In place of calculations or measurements, all entries below give a machine-learned model's estimate of what the named method would yield. Some random noise has been added.

The entry for a single S atom replacing Si immediately neighbouring an extra N atom between lattice sites in Si (Fd-3m) records the ML-estimated HSE06 association energy (energy released on pairing, with all species neutral) as 1.3 eV.
With ML-estimated r2SCAN, the work of separation for MgB2(10-11) (aluminium diboride structure) covered first with N at a dose of 1.1e15 cm^-2 and then with Tl(0001) (remark: not checked against measurements) is 0.51 J/m2.
Using ML-estimated r2SCAN, we find that the best-site segregation energy for one N atom in an interstitial position at the interface between Zn and Si(111) (remark: an idealized interface) is about -1.4 eV.
The predicted neutral binding energy (referenced to the two isolated neutral defects, positive if pairing is favoured) for quartz-type GeO2 containing Co on the Ge sublattice and an extra W atom between lattice sites as nearest neighbours, using ML-estimated HSE06, is 5.8 eV.
With exchange and correlation described by ML-estimated HSE06, the neutral complex binding energy for Co at a site normally held by La paired with Sr substituting for Al at nearest-neighbour distance in rhombohedral LaAlO3 is about 0.7 eV.
The ML-estimated HSE06 result for the binding energy (cost of moving the two defects far apart, all species neutral) of a single Sr atom replacing Zn next to a single Pd interstitial in ZnS is 1.3 eV.
Property: relaxed separation work (lower of the values for leaving the impurity on the film or on the substrate); system: NiAl(110) in contact with VSi2(11-21) (C40 structure) across an interface containing an amount of S equivalent to 0.40 ML (remark: this method has passed no lab check, and failed one on pairs that react); ML-estimated r2SCAN+rVV10 value: 0.6 J/m2.
Checked the ML-estimated HSE06 neutral-pair binding energy (positive when the pair is more stable than its separate neutral parts) for Ga occupying one Sn site and one N atom in an interstitial position side by side in SnO2 and got 1.3 eV.
The ML-estimated HSE06 functional places the binding energy (separated minus paired, all defects neutral) for the first-neighbour pair formed by Pt at a site normally held by Ge and one Nb atom in place of a host Ge atom in SiGe at 1.5 eV.
Method: ML-estimated HSE06; property: pair stabilization energy (energy saved by combining two neutral defects into a neutral complex); structure: a single Pt atom replacing Ca next to Sc at a site normally held by Ca in fluorite CaF2; value: 1.7 eV.
For H occupying one Se site and substitutional O on the Se site side by side in monolayer MoSe2, ML-estimated HSE06 gives the pair binding energy (neutral charge states, negative if unbound) as 0.3 eV.
For a cluster of two Bi substituted next to a vacancy in Ge after capturing an extra O atom between lattice sites (remark: all defects neutral), the ML-estimated HSE06 stepwise interstitial binding energy is 1.86 eV.
The ML-estimated r2SCAN+rVV10 interfacial work of separation (both surfaces relaxed, impurity retained by the one that binds it more strongly) for the Ag(001)/anti-rutile-type Ti2N(101) interface after the addition of C at a dose of 4.1e14 cm^-2 (remark: this method has passed no lab check, and failed one on pairs that react) is 2.2 J/m².
We consider the vanadium interstitial and an interstitial Cu atom in adjacent positions in the HfO2 (P21/c) lattice, for which the ML-estimated HSE06 pairing energy (isolated neutral defects minus neutral pair, positive if bound) is about 0.49 eV.
Method: ML-estimated r2SCAN; property: relaxed work of separation (impurity left on the energetically preferred surface); structure: Al(001) deposited over S at a coverage of 1.00 ML on rock salt-type HfC(110) (remark: not checked against measurements); value: 1.52 J/m².
The ML-estimated HSE06 value of the binding energy (neutral pair relative to its separate neutral parts, positive if bound) for BAs containing Cu at an interstitial site and Pd at a site normally held by B as nearest neighbours is 1.28 eV.
For a layer of Nb(110) on a substrate of scheelite-type LiYF4(101) with a sheet density of 1.3e15 Mg atoms per cm² sandwiched between them (remark: not checked against measurements), the relaxed separation work at the ML-estimated r2SCAN level of theory is about 0.47 J/m2.
